According to ML-r2SCAN, the magnesium chromium nickel germanide Mg3Cr7Ni9Ge7 [P63/mcm] has a ρλ of 36.5 ×10⁻¹⁶ Ω m².
According to ML-r²SCAN+U, Co3CrCs8Br14Cl8 [Cm] has a valence-band separation Ev1 − Ev2 within the VBM spin channel of 0.034 eV.
At the ML-r²SCAN + SOC level, Rb2CaCdF6 [P4/mcc] shows a valence-band spin splitting of 0.00 meV.
At the ML-r2SCAN level, LaP3O9 [C2221] shows a cohesive energy of 5.80 eV per atom.